All values below are estimates from a machine-learned model of what the named method would give, not calculations or measurements. Some random noise has been added.

The estimated HSE functional places the pairing energy (neutral pair from neutral constituents, isolated defects minus complex) for the Ag_Ga–Sr_Ga pair in InGaZnO4 (indium gallium zinc oxide) (P2/m, modeled as an ordered alloy) at about 0.67 eV.
The complex binding energy (positive means attraction) for neutral defects that estimated HSE assigns to Br on O's site next to interstitial Cl in bixbyite In2O3 (Ia-3) is 2.15 eV.
Entry for Na occupying one Mo site in the first coordination shell of a vacant Mo site in single-layer MoSe2: estimated HSE binding energy (separated minus paired, all defects neutral) = 0.78 eV.
If you need the pairing energy for neutral defects (positive means attraction) for the V(Se)–Ptᵢ pair in zinc-blende ZnSe (F-43m), estimated HSE gives 3.9 eV.
The estimated HSE prediction for the binding energy (positive if they attract) (between neutral defects) of the (Agᵢ–Bi(Te)) defect complex in zinc-blende cadmium telluride is 2.0 eV.
The estimated HSE number for the pair binding energy (neutral pair from neutral constituents, energy cost of separating the pair) of an O$_\text{i}$-Au$_\text{i}$ pair in cubic Y$_2$O$_3$ is about 1.6 eV.
Turning to Re on W's site next to interstitial Fe in 2H-WS2 (P63/mmc), the estimated HSE binding energy (positive if they attract) (between neutral defects) amounts to about 0.84 eV.
Here the association energy for neutral pair from neutral constituents (energy released on pairing) for As$_{Hf}$-Cu$_{Zr}$ in ordered Hf$_{0.5}$Zr$_{0.5}$O$_{2}$ (Pc, ordered alloy structure) is given by estimated HSE as 4.3 eV.
Next is the (Co_{In} + Ca_{In}) complex in monoclinic InGaZnO4 (IGZO) (P2/m, ordered arrangement of the alloy atoms), where estimated HSE puts the Eb (energy released on pairing) for neutral pair from neutral constituents at 0.90 eV.
For N on O's site next to interstitial Ti in monoclinic HfO2 (P21/c), the E_bind (neutral pair from neutral constituents, positive means attraction) at the estimated HSE level of theory is about 4.50 eV.
